Machine-learning estimates, not calculations

{"compound": "P42/mnm RuO2(100) on Pnma Sn2S3(101)", "method": "surrogate r2SCAN+rVV10", "remark": "this method failed a lab check: work of separation", "interfacial work of separation [J m-2]": 0.45}
{"compound": "orthorhombic perovskite-structured YAlO3(001) covered by Mg(0001)", "method": "surrogate r2SCAN+rVV10", "remark": "this method failed a lab check: a work of adhesion's change between two substrates", "interfacial work of separation [J m-2]": 1.05}